Machine-learning estimates for materials that may not exist (not calculations).

## melt-quenched amorphous Ti–Hf–Si–O (17.7 at.% Ti, 11.7 at.% Hf, 4 at.% Si and 66.7 at.% O)
ML-r²SCAN with HSE06's shift results
remark: a learned potential made the glass; this method failed a lab check
RI at 633 nm: 2.17